hexagonal Pu6AsTe5 (P-62m) | ML-r2SCAN | average interband contribution to Im(ε) in the 800–2500 nm range 15.1